{"formula": "V3Ir on InP(110)", "xc": "ML-r²SCAN", "energy per unit interface area [J m⁻²]": 1.02}
{"formula": "monoclinic Y₂Pt₆Sn", "sg": "No. 12", "xc": "ML-GGA-PBEsol", "shear elastic modulus [GPa]": 55}